# Properties predicted by machine learning for real and hypothetical materials

compound & space group & system & method & remark & formation energy (EF = Eg/2) [eV] \\
\hline
Sc₂Se₃ (scandium selenide) & Fddd & point defect Zr_Sc, growth conditions giving the lowest defect formation energy & ML-r2SCAN with HSE06 band edges & further charges may be stable & -0.46 \\